# ML estimates for real and hypothetical materials

According to ML-DFT (r2SCAN), Pr3MoO7 (space group Cmcm) has a universal anisotropy factor AU of 0.35.

According to ML-DFT (r2SCAN), NbAlSiNi2B (space group P42/mmc) has a universal anisotropy factor AU of 0.31.